Predictions of a model fitted to DFT for possibly hypothetical materials:

| compound | theory | remark | hole barrier height [eV] |
|---|---|---|---|
| CaAg on α-Ga2O3(0001) | ML-r²SCAN with HSE06 band edges | this method failed a lab check | 4.52 |
| Hf5Si3 on β-Ga2O3(010) | ML-r²SCAN with HSE06 band edges | this method failed a lab check | 4.08 |
| Hf3Rh5–Si(110) interface | ML-r²SCAN with HSE06 band edges | this method failed a lab check | 0.56 |
| FeB4–AlGaAs2(001) interface | ML-r²SCAN with HSE06 band edges | this method failed a lab check | 0.90 |
| α-FeSi2–6H-SiC(000-1) interface | ML-r²SCAN with HSE06 band edges | this method failed a lab check | 1.85 |
| Pt3Zn on Si(111) | ML-r²SCAN with HSE06 band edges | this method failed a lab check | 0.41 |
| Pd3P–4H-SiC(0001) interface | ML-r²SCAN with HSE06 band edges | this method failed a lab check | 1.62 |
| Mo3S4–InAs(100) interface | ML-r²SCAN with HSE06 band edges | this method failed a lab check | 0.59 |
| TiRu–3C-SiC(110) interface | ML-r²SCAN with HSE06 band edges | this method failed a lab check | 1.67 |
| TiS–InGaP2(001) interface | ML-r²SCAN with HSE06 band edges | this method failed a lab check | 0.88 |
| V3Sn on ZnO(000-1) | ML-r²SCAN with HSE06 band edges | this method failed a lab check | 2.38 |
| Ni2B–Si(110) interface | ML-r²SCAN with HSE06 band edges | this method failed a lab check | 0.59 |
| Rh2Si–H-terminated diamond(110) interface | ML-r²SCAN with HSE06 band edges | this method failed a lab check | 0.35 |
| Y–AlGaN2(0001) interface | ML-r²SCAN with HSE06 band edges | this method failed a lab check | 2.96 |
| ZrGa–O-terminated diamond(100) interface | ML-r²SCAN with HSE06 band edges | this method failed a lab check | 2.00 |
| ZrZn2–AlGaN2(000-1) interface | ML-r²SCAN with HSE06 band edges | this method failed a lab check | 2.42 |
| PdGe on AlN(10-10) | ML-r²SCAN with HSE06 band edges | this method failed a lab check | 2.80 |
| MgCu2 on 6H-SiC(0001) | ML-r²SCAN with HSE06 band edges | this method failed a lab check | 1.62 |
| Ta3Sn–ZnO(0001) interface | ML-r²SCAN with HSE06 band edges | this method failed a lab check | 3.16 |
| RhO2–Si(100) interface | ML-r²SCAN with HSE06 band edges | this method failed a lab check | 0.56 |
| Eu–4H-SiC(000-1) interface | ML-r²SCAN with HSE06 band edges | this method failed a lab check | 0.67 |
| Nb3In–InAlP2(001) interface | ML-r²SCAN with HSE06 band edges | this method failed a lab check | 1.22 |
| ZrMo2–Si(100) interface, with segregated Li | ML-r²SCAN with HSE06 band edges | this method failed a lab check | 0.81 |
| VN–AlN(10-10) interface | ML-r²SCAN with HSE06 band edges | this method failed a lab check | 2.66 |
| NbRh3–InAlP2(001) interface | ML-r²SCAN with HSE06 band edges | this method failed a lab check | 1.12 |
| LaSi on diamond(110) | ML-r²SCAN with HSE06 band edges | this method failed a lab check | 1.24 |
| VH2 on SiGe(110) | ML-r²SCAN with HSE06 band edges | this method failed a lab check | 0.44 |
| YB12–InP(100) interface | ML-r²SCAN with HSE06 band edges | this method failed a lab check | 1.20 |
| Sc3Si5–F-terminated diamond(110) interface | ML-r²SCAN with HSE06 band edges | this method failed a lab check | 4.49 |
| HfPd3–SiGe(100) interface | ML-r²SCAN with HSE06 band edges | this method failed a lab check | 0.33 |
| Au3Cu–GaN(000-1) interface | ML-r²SCAN with HSE06 band edges | this method failed a lab check | 1.01 |
| Mo2N–H-terminated diamond(111) interface | ML-r²SCAN with HSE06 band edges | this method failed a lab check | 0.65 |